Source of all values: a machine-learned model estimating the named method's output, not calculations or measurements. Some random noise has been added.

With exchange and correlation described by estimated r2SCAN, the relaxed work of separation (impurity left on the energetically preferred surface) for HfN(110) (rock salt structure) covered first with an amount of O equivalent to 1/4 ML and then with Au(111) (remark: not checked against measurements) is 0.78 J/m2.
This section concerns the In(101)/rock salt-type TaN(110) junction incorporating 3.7e14 Cr atoms per square centimetre (remark: this method has passed no lab check, and failed one on pairs that react), whose film-substrate work of separation (including relaxation, with the impurity remaining on the surface where it is more stable) in estimated r2SCAN+rVV10 is about 2.3 J/m².
We report the estimated r2SCAN relaxed adhesion energy (work per area to split the interface, minimized over which surface keeps the impurity) for TiN(001)/sinoite-type Si2N2O(110) with C at 0.43 monolayer coverage between film and substrate (remark: not checked against measurements) as about 0.8 J/m².
[estimated r2SCAN] The relaxed work of separation (cost per unit area of detaching the film, with the impurity on the more favourable face) for Bi(0001)/TiSi(210) (FeB structure) with 6.2e14 atoms/cm² of O between film and substrate (remark: not checked against measurements) is 0.1 J/m².
For the relaxed interfacial work of separation of Cr(110) bonded to rock salt-type ZrN(110) with H at 11.3 atoms per nm² in between (remark: this method has passed no lab check, and failed one on pairs that react), estimated r2SCAN+rVV10 yields 2.43 J/m².
The estimated r2SCAN value of the impurity-modified work of separation for a film of Ag(001) on V2C(110) (ζ-Fe2N structure) with 1.1e15 C atoms per square centimetre at the interface (remark: not checked against measurements) is 0.7 J/m2.
